Output of a DFT surrogate

ML-DFT-r2SCAN run on Ca2Zr8ScSn2Rh (P6_3mc), (10-10) surface finished: WF = 3.28 eV
ML-DFT-r2SCAN run on Y8AlIn3Au4 (P-4m2) finished: ΔE_f = -0.73 eV/atom